Learned estimates of DFT results for real and hypothetical materials (not simulated directly):

Within ML-r2SCAN+U+rVV10 shifted to the HSE06 gap, CdSnCl6 (space group P-31m) is found to have a Δn(λ → ∞) of 0.038. Within ML-r2SCAN, MgMnPt$_2$ (space group P4/mmm) is found to have a ħω_p (intraband, unscreened) of 5.23 eV. Au$_9$Mg$_3$Pr (space group P3) was studied in ML-r2SCAN, where its ħω_p (intraband, unscreened) equals 4.21 eV. GaHfTe (space group P4/nmm) was studied in ML-r2SCAN, where its L* value equals 66.4.